Estimates for ideal, clean interfaces

| Crystal | Theory | Remark | Interfacial work of separation [J/m^2] |
|---|---|---|---|
| orthorhombic TiSi (110) deposited on trigonal Zr5Te6 (11-20) | ML-r2SCAN+rVV10 | - | 1.7 |
| R-3m PdCoO2(0001) on P-3m1 Nd2O3(0001) | ML-r2SCAN+rVV10 | this method failed a lab check: work of separation | 2.5 |
| CrSi2-type NbGe2 (0001) deposited on hexagonal BaNiO3 (10-10) | ML-r2SCAN+rVV10 | this method failed a lab check: work of separation | 0.9 |
| orthorhombic NiSi (001) deposited on cubic BaMoO3 (100) | ML-r2SCAN+rVV10 | - | 2 |
| monoclinic CuAl (10-1) deposited on cubic LaMg (100) | ML-r2SCAN+rVV10 | - | 2.7 |
| tetragonal Ti2N (210) deposited on zircon-type CaCrO4 (101) | ML-r2SCAN+rVV10 | this method failed a lab check: work of separation | 3.5 |
| cubic ScPt (110) deposited on hexagonal Mg (0001) | ML-r2SCAN+rVV10 | - | 1.9 |
| chalcopyrite CuBS2 (110) deposited on chalcopyrite MgGeAs2 (110) | ML-r2SCAN+rVV10 | - | 0.4 |
| P63mc CdSe(11-20) on I-42d CdSnAs2(110) | ML-r2SCAN+rVV10 | - | 0.5 |
| I4/m Zr5Te4(110) on Imm2 SrSi6N8(010) | ML-r2SCAN+rVV10 | this method failed a lab check: work of separation | 1.3 |
| orthorhombic PtSi (100) deposited on hexagonal WC (10-10) | ML-r2SCAN+rVV10 | - | 3 |
| Pm-3m TmAu(111) on R-3m CaCN2(11-20) | ML-r2SCAN+rVV10 | this method failed a lab check: work of separation | 1.1 |